Estimates from a network trained on simulations (not first-principles results).

When Ca3 Cu4 Mn7 [C2/m] is calculated with ML-r2SCAN, the ΔHf is 0.01 eV/atom.

When Ag2 La8 Ni1 [C2/m] is calculated with ML-r2SCAN, the ΔHf is -0.12 eV/atom.

We ran ML-r2SCAN on RhPd4CuGa2 [P4/mmm] and found that its ΔHf is -0.42 eV/atom.

We ran ML-r2SCAN on O6 Ru1 Zr2 [I4/mmm] and found that its ΔHf is -2.71 eV/atom.